Approximate values from a learned model for real and hypothetical materials (not calculations)

Formula & Symmetry & Functional & ħω of the lowest plasmon [eV] \\
\hline
Ca2Pd3Sn & R-3m & ML-r²SCAN & 10.3 \\
CaMo2Si6 & Immm & ML-r²SCAN & 19.1 \\
Ba3Cu2Zn2Si4 & Immm & ML-r²SCAN & 11.7 \\
ZnAs4 & P21/c & ML-r²SCAN & 17.4 \\
Ga4As2O & I4/mmm & ML-r²SCAN & 14.3 \\
Sr2Al2N & C2/m & ML-r²SCAN & 11.0 \\
ScHfMoCo & P4mm & ML-r²SCAN & 14.7 \\
TiMnAu2Rh2Ga2 & P4/nmm & ML-r²SCAN & 13.8 \\
Ca9Mg6Zr11Sc4 & Aea2 & ML-r²SCAN & 11.8 \\
YTm2Al3NiAu2 & P-6m2 & ML-r²SCAN & 14.0 \\
HfRhNi2 & P4/mmm & ML-r²SCAN & 12.7 \\
Gd4Y6Ga9Si5Ge6 & P4/nmm & ML-r²SCAN & 15.1 \\
CuIn4 & P4/mmm & ML-r²SCAN & 11.5 \\
BaGaGe & I41md & ML-r²SCAN & 11.4 \\
Si2Se & Cmcm & ML-r²SCAN & 8.5 \\
Ca6Y2Mg3Al27Ga4 & Immm & ML-r²SCAN & 13.7 \\